README: all listed values are machine-learned estimates of what the stated method would give and should not be cited as calculations or measurements. Some random noise has been added.

Question: For Al at a site normally held by Si at the buried interface of In-covered SiGe(001) (remark: an idealized interface), what is the segregation energy (negative when the best interface site is more stable than a site inside the semiconductor) in ML-r2SCAN? Answer: about -0.4 eV.
In ML-r2SCAN, the interface segregation energy associated with Zn at an interstitial site where MnSi meets SiGe(001) (remark: an idealized interface) is -1.9 eV.
When the CuAl2/Si(001) interface with a single Ti interstitial (remark: an idealized interface) is treated with ML-r2SCAN, the minimum segregation energy (interface minus semiconductor interior, at the most favourable site) is -1.59 eV.
With the ML-r2SCAN functional, the interface segregation energy (lowest-energy interface site minus semiconductor bulk site) for one As atom in place of a host Si atom at the interface of Si(001) with an overlayer of amorphous Si0.9Ge0.1O2 (remark: an idealized interface; a learned potential made the glass) works out to -0.48 eV.
[ML-r2SCAN] The best-site segregation energy for the C interstitial sitting between the Be film and the Si(110) surface (remark: an idealized interface) is -2.7 eV.
Using ML-r2SCAN, we find that the dopant segregation energy (best interface site relative to the semiconductor interior, negative if the interface is preferred) for the NbSi2/Ge(110) heterointerface hosting interstitial Hf (remark: an idealized interface) is about -3.2 eV.
In the case of the B interstitial at the interface of Ge(110) with an overlayer of Yb (fcc) (remark: an idealized interface), the segregation energy (best interface site versus semiconductor bulk, negative values favour pile-up) from ML-r2SCAN is -2.9 eV.
The predicted segregation energy (final minus initial energy as the dopant leaves the semiconductor interior for the best interface site) for a single Sc interstitial at the interface that Si(001) forms with amorphous Al0.6Nd0.4O1.5 (remark: an idealized interface; a learned potential made the glass), using ML-r2SCAN, is -2.2 eV.
In ML-r2SCAN, the dopant segregation energy (positive if the dopant prefers the semiconductor interior to every interface site) associated with TiIr3 on Si(001) with an extra Mo atom between lattice sites at the interface (remark: an idealized interface) is -1.9 eV.
The ML-r2SCAN functional places the best-site segregation energy (interface minus semiconductor interior) for interstitial Ru at the interface of amorphous Ti0.8Zr0.2O2 on Ge(001) (remark: an idealized interface; a learned potential made the glass) at about 0.3 eV.
Checked the ML-r2SCAN energy of segregation (dopant at the optimal interface site minus dopant in the semiconductor) for a single Hf interstitial at the buried interface of amorphous In0.9P0.1O1.6-covered Si(001) (remark: an idealized interface; a learned potential made the glass) and got -7.2 eV.
If ML-r2SCAN is used for In substituting for Ge where Co meets Ge(110) (remark: an idealized interface), the resulting dopant segregation energy (positive if the dopant prefers the semiconductor interior to every interface site) is -1.6 eV.
At the ML-r2SCAN level, the segregation energy (negative when the best interface site is more stable than a site inside the semiconductor) for one Zn atom in place of a host Si atom at the LaGa2/Si(001) interface (remark: an idealized interface) is -1.89 eV.
